YPdZn4 (F-43m) was studied in ML-r2SCAN, where its ΔE_f with SOC equals -0.4 eV atom⁻¹. Within ML-r2SCAN, the Ti-Fe-Co compound Ti6FeCo (Amm2, No. 38) is found to have an Im(ε) at 633 nm of 24. Within ML-r2SCAN, the Sr-Lu-Ga-Ni compound SrLu5Ga5Ni (C2/c, No. 15) is found to have an isochoric specific heat capacity (298 K) of 0.21 J/(g K). the magnesium silver sulfide MgAgS (Cmcm, No. 63) was studied in ML-r2SCAN, where its universal elastic anisotropy index equals 2.0. Within ML-r2SCAN+U and HSE06, KPd(BO3)2 (P-1) is found to have an optical birefringence of 1.01. Within ML-r2SCAN, Na3Ca2AsO6 (Fddd) (at 300 K) is found to have a lattice thermal conductivity of a polycrystal with 100 nm grains of 3.6 W/mK. MgBeHg2S4 (I-42d) was studied in ML-r2SCAN, where its crystal binding energy relative to isolated atoms equals 3.1 eV atom⁻¹. the Ag-In-Sn compound AgIn6Sn2 (C2/m, No. 12) was studied in ML-r2SCAN, where its predicted band gap including spin-orbit coupling equals 0.0 eV. Within ML-r2SCAN, full-Heusler Ni2MnAl is found to have an interband imaginary permittivity ε″ at 0.5 eV of 11. Within ML-r2SCAN+U shifted to the HSE06 gap, NaAc3Sn2O9 (P-3m1) is found to have a static index of refraction (electronic only) of 2.0. Within ML-r2SCAN, the W-Cr-Ni-Ir compound WCrNiIr (Pmmm, No. 47) is found to have a luminous transmittance of a 10 nm thick film of 9 %. Within ML-r2SCAN, C2Au2B (P213) is found to have a calculated density of 11 g/cm³.